Estimates for ideal, clean interfaces

Within surrogate r²SCAN+rVV10, P63/mmc NiSb(10-10) on Pnma Ca2SiO4(010) (remark: this method failed a lab check: work of separation) is found to have a separation work of 0.7 J m-2.